Estimates from a network trained on simulations for real and hypothetical materials

Task: estimate the ML-r2SCAN+rVV10 result for a film of SrPd2 (111) [Fd-3m] on TiN (100) [Fm-3m] (remark: this method failed a lab check).
Answer: interfacial work of separation 1.35 J m-2

Q: What does ML-r²SCAN give for MgNbO(IO3)5 in Cc?
A: The predicted band gap is 3.25 eV.

Task: estimate the ML-r²SCAN result for a neutral Y vacancy in Y2Si2O7 in P21/c (Y-rich).
Answer: E_f 15.78 eV

Task: estimate the ML-r²SCAN result for the (001) face of MnO3Te in Pnma.
Answer: ionization energy 5.04 eV